# Approximate values from a learned model for materials that may not exist (not simulated directly)

Ca<sub>4</sub>Ga<sub>3</sub>Ge in Pmm2, (001)-oriented surface
functional: ML-r2SCAN
work function: 2.50 eV

CoI<sub>2</sub> in bilayer form
functional: ML-r2SCAN+rVV10
remark: this method failed a lab check
work of separation: 0.217 J/m²

WB2 on AlGaN2(0001)
functional: ML-r2SCAN
interface energy: 1.09 J/m²

YRh(BO3)2 in C2/c, Br on O's site
functional: ML-HSE06
remark: further charges may be stable
transition level above valence band (0/-1): 3.44 eV

Sn<sub>2</sub>TeS<sub>6</sub> in C2/m
functional: ML-r2SCAN+rVV10
hole mass: 0.82 m_e

hexagonal Dy (0001) on a trigonal CaMg<sub>2</sub>As<sub>2</sub> (0001) substrate
functional: ML-r2SCAN+rVV10 with HSE06 band edges
remark: this method failed a lab check; 4f levels left out
electron barrier: 0.41 eV

Cs<sub>2</sub>(O<sub>2</sub>)F<sub>6</sub> in P2/c
functional: ML-HSE06
electronic permittivity: 2.47

TiSi2-type RuAl<sub>2</sub>
functional: ML-r2SCAN
static dielectric constant: 44.5

HoTaO<sub>4</sub> in C2/c, F substitutional on O
functional: ML-r2SCAN with HSE06 band edges
remark: further charges may be stable; 4f levels left out
transition level above valence band (+1/0): 4.52 eV

TiNbGaN in P-6m2, (10-13) surface
functional: ML-r2SCAN
surface energy: 1.98 J/m2

AlRe on an a-Al<sub>2</sub>O<sub>3</sub> substrate
functional: ML-r2SCAN
remark: a learned potential made the glass
unrelaxed work of separation: 1.86 J/m²

In<sub>x</sub>Ga<sub>1−x</sub>P (x = 0.375)/Al<sub>x</sub>Ga<sub>1−x</sub>As (x = 0.75) heterojunction, strained to InP (110)
functional: ML-HSE06 with spin–orbit coupling
remark: this method failed a lab check
hole barrier from the first layer into the second: 0.02 eV